ML estimates for possibly hypothetical materials:

With ML-r2SCAN, we obtain for ZrAl₃CuSn₃ [C2/m, #12] an estimated E_gap of 0.00 eV. Calculations on amorphous Fe59Ti26Co10Si5 with ML-r2SCAN (remark: a learned potential made the glass) yield a formation energy of -0.05 eV atom⁻¹. Calculations on Bi₂Se₂S [R3̄m, #166] with ML-r2SCAN yield a B_0 of 24.0 GPa. With ML-r2SCAN, we obtain for a neutral vacant gadolinium site in Gd₂O₂S [P3̄m1, #164] (Gd-rich limit) an E_f of 12.16 eV.